Estimates, from a fitted model

Columns: ML-estimated band gap E_g [eV]; ML-estimated bulk modulus [GPa]; ML-estimated formation enthalpy [eV/atom]; ML-estimated highest zone-centre phonon frequency [wavenumbers]; ML-estimated electronic dielectric constant
Na₂RuFBr₅O | 1.4 14.6 -1.2 712 4.62
Rb₂Mo₃Te₃O₁₆ | 3.2 40.9 -1.7 980 4.29
K₁.₆Na₀.₄CeP₂O₈ (P2₁/c) | 2.6 52 -2.9 1114 2.70
Ba₄In₄SiSe₁₂ | 2.3 34.0 -1.4 417 5.7
NdTiNS₂ | 1.0 105 -1.9 588 11.5
EuGeNa₂S₄ | 2.6 35.3 -1.4 385 4.33
Sb₁.₉₇Cr₀.₀₃Se₃ | 1.1 30.3 -0.26 223 16.1
LaCuSe0.2S0.8O | 2.9 87 -2.3 474 6.5
Eu₄.₈Sm₀.₂Cd₂Sb₅F | 0.40 44.3 -1.3 197 13.5
V2Fe2H4O9 | 1.9 76 -1.7 2302 4.37
Ag₆GeMoS₈ | 1.7 43.9 -0.30 468 6.6
Rb₂LiIn₃Se₆ | 2.4 23.0 -1.0 317 4.78
Sr₂HoGaTe₅ | 1.2 34.6 -1.4 217 7.5
Al₀.₄₉Au₁.₅₁O₃ | 2.0 133 -0.8 716 6.6
Cs₂CuBr₂Cl₂ | 1.9 14.9 -1.6 307 3.24
GaSiLiSe₄ | 3.1 33.2 -0.9 437 5.7
SrPdCl₄ | 2.2 30.0 -1.7 339 3.36
Al2GeLi2Se6 (Cc) | 2.8 31.5 -1.0 430 5.3
Ti1.62Nb0.38N3.03O0.12 | 1.2 245 -1.4 832 12.1
Na₂Zn(SiSe₃)₂ | 3.0 25.3 -0.9 485 4.89
Ag₃SeBr₀.₅₅I₀.₄₅ | 0.9 42.9 -0.23 208 7.0
Tl2Se0.7S0.3 | 0.55 18.6 -0.32 206 12.6
TlRb(PSe₄)₂ | 2.0 16.4 -0.40 447 6.0
Nd₂Nb₃P₃O₁₈ | 3.9 85 -3.0 1195 3.76